Estimates, from a fitted model

# ML-estimated band gap E_g [eV]; ML-estimated ΔH_f [eV/atom]; ML-estimated linear thermal expansion coefficient [10⁻⁶/K]; ML-estimated volume per atom [Å³]
CsTi<sub>0.34</sub>W<sub>1.66</sub>O<sub>6</sub>: 3.3 -2.40 11.5 15.44
KCuC<sub>3</sub>S<sub>3</sub>N<sub>3</sub>: 2.8 -0.01 22.2 19.48
CsYSe<sub>2</sub>: 3.2 -2.01 16.1 32.1
Rb<sub>6</sub>Mn(TeO<sub>5</sub>)<sub>2</sub>: 2.4 -1.75 21.6 18.26
Cs<sub>2</sub>GeI<sub>6</sub> (Fm-3m): 1.3 -0.98 40.0 42.7
ZrMnO<sub>3</sub>: 3.8 -3.08 8.5 11.99
Tl<sub>2</sub>VAgS<sub>4</sub>: 1.6 -0.54 18.6 24.8
Cs<sub>2</sub>S<sub>4</sub>W<sub>3</sub>Co<sub>2</sub>Se<sub>8</sub>: 1.4 -0.66 18.5 27.0
CsEr<sub>7</sub>S<sub>11</sub>: 2.1 -2.30 10.5 25.2
Li<sub>0.2</sub>Rb<sub>0.8</sub>YP<sub>2</sub>O<sub>7</sub>: 7.3 -3.00 12.3 15.10
Cs<sub>2</sub>AgBiBr<sub>0.91</sub>I<sub>5.09</sub>: 2.0 -1.02 27.4 42.2
SrHf<sub>0.89</sub>Ti<sub>0.11</sub>O<sub>3</sub>: 4.7 -3.67 7.3 13.40
Si0.05Ge0.95: 0.77 -0.03 6.5 22.5
Re<sub>0.46</sub>W<sub>0.54</sub>O<sub>3</sub>: 2.1 -1.87 2.3 13.54
RbDy<sub>0.92</sub>Ce<sub>0.08</sub>S<sub>2</sub>: 3.6 -2.12 14.9 27.5
Ca<sub>0.15</sub>Ba<sub>0.85</sub>Ag<sub>2</sub>SnS<sub>4</sub>: 1.8 -0.89 14.0 24.6
NaH<sub>6</sub>C<sub>1.6</sub>Si<sub>0.4</sub>AsO<sub>3</sub>Se: 3.6 -0.83 24.0 12.48
Ga<sub>0.2</sub>SbIn<sub>0.8</sub>: 0.24 -0.15 5.8 32.9
V<sub>0.84</sub>Ti<sub>0.16</sub>O<sub>2</sub>: 0.8 -2.61 9.4 11.44
ZnB₂S₄: 3.6 -0.72 8.1 15.87
Rb2NaLuCl6: 7.1 -2.44 31.8 29.1
Tl<sub>2</sub>Sb<sub>3</sub>Te<sub>7</sub>I: 0.60 -0.19 20.7 33.7
Cr5O8Tl: 2.2 -2.16 7.8 10.97
KAsS2 (R-3m): 2.2 -0.73 33.0 27.6
O<sub>0.25</sub>Cl<sub>0.75</sub>: 3.2 -0.15 38.5 24.2
ordered Al<sub>0.5</sub>Ga<sub>0.5</sub>Sb: 1.2 -0.25 5.6 28.6
ZnSc2S3.7Se0.3: 2.0 -1.83 9.3 20.8
Cd<sub>0.66</sub>Hg<sub>0.34</sub>Se (F-43m): 0.77 -0.54 3.0 28.2
NaPr<sub>2</sub>CuS<sub>4</sub>: 1.9 -1.83 14.6 22.6
Zn<sub>3</sub>Ga<sub>2</sub>Si<sub>6</sub>O<sub>18</sub>: 6.8 -2.73 2.1 12.26
Ba<sub>3</sub>GdIrS<sub>6</sub>: 1.7 -1.91 13.9 25.3
BiP<sub>0.1</sub>Sb<sub>0.9</sub>YO<sub>4</sub>Cl: 2.4 -2.25 12.7 16.14